Machine-learning estimates, not calculations

When LaTe (100) on top of hexagonal La (0001) is calculated with estimated r2SCAN+rVV10, the work of separation is 1.22 J/m².

When Er2O2Se (01-11) on top of Ca4P2O (110) is calculated with estimated r2SCAN+rVV10, the work of separation is 0.66 J/m².

When CuAl (10-1) on top of ScGe (001) is calculated with estimated r2SCAN+rVV10, the work of separation is 2.42 J/m².

When Ni5Ge3 (110) on top of Ca3Ti2O7 (110) is calculated with estimated r2SCAN+rVV10 (remark: this method failed a lab check: work of separation), the work of separation is 1.19 J/m².

When WN (0001) on top of CaF2 (110) is calculated with estimated r2SCAN+rVV10 (remark: this method failed a lab check: work of separation), the work of separation is 0.76 J/m².

We ran estimated r2SCAN+rVV10 on Al (100) on top of InGaAs2 (100) [zincblende (110)] (remark: this method failed a lab check: work of separation) and found that its work of separation is 1.11 J/m².

We ran estimated r2SCAN+rVV10 on ScAl3 (111) on top of TaSi2 (0001) and found that its work of separation is 3.4 J/m².

We ran estimated r2SCAN+rVV10 on Pn-3m Cu2O(111) on P63/mmc MgMoN2(10-10) and found that its work of separation is 1.58 J/m².

We ran estimated r2SCAN+rVV10 on NbAu2 (10-11) on top of Ta2C (0001) and found that its work of separation is 4.68 J/m².

We ran estimated r2SCAN+rVV10 on RuO2 (100) on top of Ti2AlC (0001) and found that its work of separation is 5.63 J/m².

When P-3m1 Ag2F(01-11) on C2/m Nb6C5(021) is calculated with estimated r2SCAN+rVV10, the work of separation is 2.56 J/m².

When ZrTe (10-11) on top of TiO2 (101) (I4_1/amd) is calculated with estimated r2SCAN+rVV10 (remark: this method failed a lab check: work of separation), the work of separation is 2.38 J/m².